Surrogate-model predictions

surrogate DFT-HSE06 predicts that a substitutional Y impurity at the Hf site complexed with the Zr vacancy in HZO [Pc] (long-range-ordered alloy) (remark: shallow levels aren't counted) has a (0/+1) thermodynamic transition level above the valence band edge of 0.74 eV.

ML-DFT-HSE06 predicts that a vacancy of Ga next to interstitial Ni in wurtzite GaN [P63mc] has a complex binding energy (isolated defects minus complex) for V_Ga′′ + Ni_i× ⇌ (V_Ga–Ni_i)′′ of 3.29 eV.

ML-predicted DFT-HSE06 predicts that an interstitial F atom complexed with an interstitial Mn atom in baddeleyite-type hafnium oxide (remark: shallow levels aren't counted) has a (+1/+2) thermodynamic transition level below the conduction band edge of 3.5 eV.

ML-predicted DFT-HSE06 gives a substitutional Zn impurity at the Al site complexed with a N self-interstitial in aluminum nitride a complex binding energy (isolated defects minus complex) for Zn_Al′ + N_i• ⇌ (Zn_Al–N_i)× of 1.08 eV.

ML-DFT-HSE06 predicts that a substitutional Mg impurity at the Si site complexed with an interstitial K atom in β-silicon nitride (remark: shallow levels aren't counted) has a (0/+1) thermodynamic transition level above the valence band edge of 0.29 eV.

ML-DFT-HSE06 predicts that a substitutional B impurity at the Si site complexed with a substitutional Na impurity at the Si site in low quartz (silica) (remark: shallow levels aren't counted) has a (0/+1) thermodynamic transition level above the valence band edge of 1.38 eV.

ML-DFT-HSE06 gives a substitutional Li impurity at the Mo site complexed with an interstitial N atom in 2H-molybdenum disulfide (remark: shallow levels aren't counted) a (0/+1) thermodynamic transition level above the valence band edge of 0.01 eV.

ML-estimated DFT-HSE06 gives a substitutional Cl impurity at the P site complexed with a substitutional Se impurity at the P site in indium phosphide a complex binding energy (isolated defects minus complex) for Cl_P•• + Se_P• ⇌ (Cl_P–Se_P)••• of -0.52 eV.

surrogate DFT-HSE06 gives a substitutional As impurity complexed with an interstitial Cl atom in carbon [Fd-3m] (remark: shallow levels aren't counted) a (-1/0) thermodynamic transition level above the valence band edge of 5.1 eV.

surrogate DFT-r2SCAN predicts that interstitial Mn diffusion in rhombohedral lithium tantalate [R3c] (q = +3) has a migration barrier of 1.55 eV.

ML-estimated DFT-HSE06 gives a substitutional Mg impurity at the Si site complexed with the O vacancy in disilicon dinitride oxide [Cmc21] a complex binding energy (isolated defects minus complex) for EF at midgap of 1.03 eV.

ML-estimated DFT-HSE06 gives a substitutional La impurity at the Sr site complexed with a substitutional Zn impurity at the Ti site in antiferrodistortive strontium titanate a complex binding energy (isolated defects minus complex) for neutral pair from neutral constituents of 2.57 eV.

surrogate DFT-HSE06 gives a substitutional F impurity complexed with an interstitial Na atom in silicon (remark: shallow levels aren't counted) a (+1/+2) thermodynamic transition level above the valence band edge of 0.31 eV.

ML-DFT-HSE06 gives a substitutional Be impurity at the Al site complexed with a substitutional La impurity at the Al site in α-alumina [R-3c] (remark: shallow levels aren't counted) a (+1/+2) thermodynamic transition level above the valence band edge of 0.51 eV.

ML-predicted DFT-HSE06 gives Y on Zn's site next to interstitial K in wurtzite ZnO [P63mc] a complex binding energy (isolated defects minus complex) for Y_Zn• + K_i• ⇌ (Y_Zn–K_i)•• of -0.45 eV.

ML-predicted DFT-HSE06 predicts that a substitutional Sn impurity at the C site complexed with an interstitial Be atom in 4H-silicon carbide has a complex binding energy (isolated defects minus complex) for Sn_C× + Be_i× ⇌ (Sn_C–Be_i)× of 0.54 eV.

ML-predicted DFT-HSE06 predicts that a substitutional Re impurity at the W site complexed with an interstitial Cr atom in 2H-tungsten disulfide has a complex binding energy (isolated defects minus complex) for Re_W× + Cr_i• ⇌ (Re_W–Cr_i)• of 0.69 eV.

ML-predicted DFT-HSE06 predicts that a substitutional K impurity at the B site complexed with a substitutional La impurity at the B site in h-boron nitride [P63/mmc] (remark: shallow levels aren't counted) has a (+1/+2) thermodynamic transition level below the conduction band edge of 5.05 eV.

ML-DFT-HSE06 gives a Ga-on-Zn antisite defect complexed with a Zn self-interstitial in IGZO [P2/m] (long-range-ordered alloy) a complex binding energy (isolated defects minus complex) for Ga_Zn• + Zn_i•• ⇌ (Ga_Zn–Zn_i)••• of -0.95 eV.

ML-predicted DFT-HSE06 predicts that I on Se's site next to interstitial O in 2H-WSe2 [P63/mmc] has a complex binding energy (isolated defects minus complex) for I_Se• + O_i× ⇌ (I_Se–O_i)• of 0.03 eV.

ML-predicted DFT-HSE06 predicts that a substitutional Cl impurity at the As site complexed with an interstitial N atom in cubic boron arsenide has a complex binding energy (isolated defects minus complex) for neutral pair from neutral constituents of 2.47 eV.

ML-DFT-HSE06 predicts that a substitutional P impurity at the Zr site complexed with the O vacancy in monoclinic zirconia [P21/c] (remark: shallow levels aren't counted) has a (0/+1) thermodynamic transition level above the valence band edge of 4.05 eV.

surrogate DFT-HSE06 predicts that a substitutional F impurity at the O site complexed with an interstitial Co atom in rutile germanium dioxide has a complex binding energy (isolated defects minus complex) for F_O• + Co_i• + 2 e⁻ ⇌ (F_O–Co_i)× of 0.16 eV.

ML-predicted DFT-r2SCAN gives diffusion of the I_W-V_W complex in tungsten a migration barrier of 2.17 eV.

ML-estimated DFT-HSE06 predicts that a substitutional Ag impurity at the Si site complexed with a substitutional Na impurity at the Hf site in hafnium silicate [I41/amd] (remark: shallow levels aren't counted) has a (0/+1) thermodynamic transition level below the conduction band edge of 6.67 eV.

estimated DFT-r2SCAN gives interstitial H diffusion in zinc telluride (q = -1) a migration barrier of 0.85 eV.

ML-DFT-HSE06 predicts that interstitial W diffusion in β-gallium oxide [C2/m] (q = +2) has a migration barrier of 1.2 eV.

ML-estimated DFT-HSE06 predicts that a substitutional Al impurity at the Ga site complexed with a substitutional Te impurity at the P site in gallium phosphide has a complex binding energy (isolated defects minus complex) for neutral pair from neutral constituents of 0.01 eV.

estimated DFT-HSE06 gives a vacancy of O next to interstitial Be in alpha-SnO [P4/nmm] a complex binding energy (isolated defects minus complex) for EF at midgap of 0.96 eV.

surrogate DFT-HSE06 gives Bi on Ge's site next to interstitial Cu in diamond-cubic Ge [Fd-3m] a complex binding energy (isolated defects minus complex) for Bi_Ge• + Cu_i• + 2 e⁻ ⇌ (Bi_Ge–Cu_i)× of -0.04 eV.

surrogate DFT-HSE06 predicts that a substitutional Li impurity at the Ga site complexed with a substitutional Se impurity at the As site in gallium arsenide has a complex binding energy (isolated defects minus complex) for neutral pair from neutral constituents of 2.12 eV.

surrogate DFT-HSE06 predicts that Hf on Sc's site next to interstitial H in cubic Sc2O3 [Ia-3] (remark: shallow levels aren't counted) has a (0/+2) thermodynamic transition level above the valence band edge of 3.42 eV.